## K₀.₅Ag₀.₅TaO₃/Y₀.₅Bi₀.₅ScO₃ heterojunction, pseudomorphic on La₀.₅Y₀.₅ScO₃(001)
an ML model of a dielectric-dependent hybrid + spin-orbit coupling results
remark: this method failed a lab check
conduction band offset ΔEc (positive if lower in K₀.₅Ag₀.₅TaO₃): 1.29 eV

## LaGa₀.₇₅Sc₀.₂₅O₃/KTa₀.₅Nb₀.₅O₃ heterojunction, pseudomorphic on LaGaO₃(001)
an ML model of a dielectric-dependent hybrid + spin-orbit coupling results
remark: this method failed a lab check
conduction band offset ΔEc (positive if lower in LaGa₀.₇₅Sc₀.₂₅O₃): -3.24 eV